Mg(0001) deposited on Ti-terminated tetragonal perovskite-structured PbTiO3(100) by ML-r²SCAN+rVV10 with HSE06 band edges -> ΦBn 0.28 eV